Formula  Space group  Functional  Result
magnesium iodide (0001) on a lanthanum oxyselenide (0001) substrate  -  ML-r2SCAN+rVV10  interfacial dipole -0.3 eV
CuMg<sub>5</sub>As<sub>6</sub>  C2/m, monoclinic  ML-r²SCAN  cohesive energy of the solid 2.9 eV per atom